Estimates for ideal, clean interfaces

1. La(001) on TiSi2(010) (C49 structure): surrogate r2SCAN+rVV10 (remark: this method has passed no lab check, and failed one on pairs that react) work of separation W_sep 2.64 J/m^2
2. zirconium monogermanide (110) with a tungsten carbide (10-10) overlayer: surrogate r2SCAN+rVV10 work of separation W_sep 2.89 J/m^2
3. I-4 ZnIn2Se4(100) on Fd-3m ZnAl2O4(100): surrogate r2SCAN+rVV10 work of separation W_sep 1.32 J/m^2
4. LuPd(100) with a TbHg(110) overlayer: surrogate r2SCAN+rVV10 work of separation W_sep 2.4 J/m^2